Machine-learning estimates, not calculations

[ML-estimated r²SCAN+rVV10] Fm-3m AgCl(100)/Fm-3m PrN(100) junction: work of separation = 0.8 J/m2
[ML-estimated r²SCAN+rVV10] CuZn(110) on LiCl(110) (rock salt structure) (remark: this method failed a lab check: a work of adhesion's change between two substrates): work of separation = 0.4 J/m2
[ML-estimated r²SCAN+rVV10] P6_3/mmc AuSn(10-10)/Fm-3m GeTe(111) junction (remark: this method failed a lab check: work of separation): work of separation = 0.7 J/m2
[ML-estimated r²SCAN+rVV10] P-6m2 NbN(10-11)/Cmc2_1 MoP2(010) junction: work of separation = 2.6 J/m2
[ML-estimated r²SCAN+rVV10] Pnma Cr3C2(001)/I-42m Cu2HgSiTe4(001) junction (remark: this method failed a lab check: work of separation): work of separation = 2.3 J/m2
[ML-estimated r²SCAN+rVV10] P4/mmm PdHg(101)/I4_1/amd Mo2N(001) junction: work of separation = 2.5 J/m2
[ML-estimated r²SCAN+rVV10] Pmn21 WTe2(001) on Pm-3m YZn(100): work of separation = 1.6 J/m2
[ML-estimated r²SCAN+rVV10] P6_3/mmc Os(0001)/P-3m1 CaMg2Bi2(0001) junction (remark: this method failed a lab check: work of separation): work of separation = 2 J/m2
[ML-estimated r²SCAN+rVV10] Im-3m Ra(110) on Pm-3m MgPd(110): work of separation = 1.5 J/m2
[ML-estimated r²SCAN+rVV10] Pnma Ni2Si(101) on Fm-3m Al(100): work of separation = 3.3 J/m2
[ML-estimated r²SCAN+rVV10] P63/mmc Ti(0001) on Pmmn Cu3Al(100): work of separation = 3.9 J/m2
[ML-estimated r²SCAN+rVV10] Imma Ca3GeO(121) on P-4m2 AlGaAs2(100) [zincblende (110)]: work of separation = 1.3 J/m2
[ML-estimated r²SCAN+rVV10] Fd-3m ScNi2(100) on P213 RuSi(100) (remark: this method failed a lab check: work of separation): work of separation = 4.7 J/m2
[ML-estimated r²SCAN+rVV10] Pnma IrGe(001)/I4/mcm TiSb2(101) junction: work of separation = 2 J/m2
[ML-estimated r²SCAN+rVV10] P63/mmc Mg(10-10) on P-3m1 MgCl2(0001) (remark: this method failed a lab check: work of separation): work of separation = 0.2 J/m2
[ML-estimated r²SCAN+rVV10] R-3m PtCoO2(01-12) on F-43m AlP(110) (remark: this method failed a lab check: work of separation): work of separation = 1.5 J/m2
[ML-estimated r²SCAN+rVV10] InTaO4(010) (wolframite type)/Sb(0001) interface (remark: this method failed a lab check: a work of adhesion's change between two substrates): work of separation = 0.5 J/m2
[ML-estimated r²SCAN+rVV10] P63/mmc Ru(10-11) on R-3m Sb2Te2Se(0001) (remark: this method failed a lab check: work of separation): work of separation = 2.1 J/m2
[ML-estimated r²SCAN+rVV10] P4/nmm PaAs2(001)/Im-3m W(111) junction: work of separation = 2.8 J/m2
[ML-estimated r²SCAN+rVV10] R-3m Y2C(10-14)/Fm-3m HgPo(110) junction: work of separation = 2.4 J/m2
[ML-estimated r²SCAN+rVV10] P63/mmc TaS2(0001) on F-43m ZnTe(111)A (remark: this method failed a lab check: work of separation): work of separation = 0.3 J/m2
[ML-estimated r²SCAN+rVV10] Fm-3m Rb2SnCl6(110)/I-42m Cu2ZnSiTe4(110) junction: work of separation = 0.3 J/m2
[ML-estimated r²SCAN+rVV10] BN(110) (zinc blende structure)/Al(111) interface (remark: this method failed its lab check): work of separation = 1.1 J/m2
[ML-estimated r²SCAN+rVV10] I-42d CuAlS2(101) on R-3 CaPtF6(01-12): work of separation = 0.9 J/m2